## WSe2(0001) (P6_3/mmc) covered by Zr(10-10) (P6_3/mmc)
ML-r2SCAN+rVV10 results
remark: this method failed a lab check
work of separation: 1.35 J/m²